Machine-learning estimates for possibly hypothetical materials:

Ti$_6$Ni$_5$Cu [No. 2] by ML-DFT (r2SCAN) => wavelength (dip in reflectance) 584 nm
TaRuRh [No. 46] by ML-DFT (r2SCAN) => highest plasma frequency 4.45 eV
La4IrIn6Ga6 [Im-3m] by ML-DFT (r2SCAN) => absorption of a small sphere in water (400 to 700 nm) 14.5 μm²/μm³
Y$_2$IrPd$_3$Al$_4$ [No. 115] by ML-DFT (r2SCAN) => resistivity times mean free path along best axis 10.3 ×10⁻¹⁶ Ω m²